Machine-learning estimates for possibly hypothetical materials (not simulated directly)

ML-r²SCAN+rVV10 with HSE06 band edges predicts that the interface between Ga(010) and rock salt-structured BaO(001) has an n-type barrier height of 1.33 eV.

ML-HSE06 gives the (110) facet of K2NiNp3O12 (space group P-1, no. 2) (from the bulk band edges) a VBM depth below vacuum of 7.07 eV.